## tetragonal EuAu2Li2 (space group No. 129)
ML-r²SCAN results
estimated bandgap energy: 0.00 eV